Calculated results with some random noise added

Compound	System	Method	Ε(+1/0) − E_V [eV]
α-GaN	C on Ga's site next to Mn on Ga's site	approximate HSE06	1.12